Estimated by a model fitted to DFT

surrogate HSE06 run on ferroelectric orthorhombic hafnium oxide, La–Se complex (La_Hf–Se_O) (remark: shallow levels aren't counted) finished: (3+/+) level relative to the valence band maximum = 1.26 eV